At the ML-DFT-r2SCAN level, AgCuCdGeS4 [I-4] shows an electron Frohlich coupling of 0.288.
According to ML-r²SCAN+rVV10 and r²SCAN, Na3InCl6 [P-31c] has an electron Frohlich coupling of 3.8.